Estimates for ideal, clean interfaces

{"formula": "cubic ZrRu(100)/tetragonal Pd4S(001)", "xc": "surrogate r2SCAN+rVV10", "interfacial work of separation [J/m2]": 5.05}